These calculated values have been blurred a little, so none is exact.

For a system consisting of the C_O–F_O center in monoclinic HfO2 (remark: C_O–F_O(+7) has rearranged away from the named sites; C_O–F_O(+7) may not be converged), the approximate hybrid DFT (HSE06) metastable (7+/6+) defect level below the bottom of the conduction band is about 3.5 eV.
In this work, the metastable (0/1−) defect level below the bottom of the conduction band for Zr on La's site next to a vacancy of La in hexagonal La2O3 (P-3m1) (remark: the host may rearrange around Zr_La–v_La(0)) at the approximate hybrid DFT (HSE06) level is 3.3 eV.
Evaluating the metastable (4+/3+) defect level below the bottom of the conduction band for O on C's site next to O on C's site in 4H-SiC (P63mc) (remark: O_C–O_C(+4) may not be converged) with approximate hybrid DFT (HSE06) gives about 2.09 eV.
Next is the Al_Hf–N_O center in ordered Hf0.5Zr0.5O2 (Pc, No. 7, chemically ordered alloy) (remark: the host may rearrange around Al_Hf–N_O(+6); Al_Hf–N_O(+6) may not be converged), where approximate hybrid DFT (HSE06) puts the metastable (6+/5+) defect level below the bottom of the conduction band at about 4.55 eV.
At the approximate hybrid DFT (HSE06) level, the metastable (1−/2−) defect level below the bottom of the conduction band for the Cl_O–F_O center in monoclinic ZrO2 (P21/c, No. 14) is 0.01 eV.
When the La_Zr–Y_Zr center in m-ZrO2 is treated with approximate hybrid DFT (HSE06), the metastable (1−/2−) defect level below the bottom of the conduction band is about 4.42 eV.
With exchange and correlation described by approximate hybrid DFT (HSE06), the metastable (2−/3−) defect level below the bottom of the conduction band for the C_O–Ge_Zr center in m-ZrO2 is 0.18 eV.
The metastable (1+/0) defect level below the bottom of the conduction band obtained with approximate hybrid DFT (HSE06) for the P_C–v_C center in 4H-SiC (P63mc, No. 186) is 0.38 eV.
Turning to the P_Si–v_N center in β-Si3N4 (P63/m, No. 176) (remark: P_Si–v_N can rearrange into a lower defect), the approximate hybrid DFT (HSE06) metastable (1+/0) defect level below the bottom of the conduction band amounts to 4.01 eV.
In approximate hybrid DFT (HSE06), the metastable (2+/1+) defect level below the bottom of the conduction band associated with the Al_Hf–N_O center in ferroelectric orthorhombic HfO2 is about 4.48 eV.
Turning to N on O's site next to Ti on Hf's site in monoclinic HfO2 (P21/c), the approximate hybrid DFT (HSE06) metastable (1+/0) defect level below the bottom of the conduction band amounts to 3.2 eV.
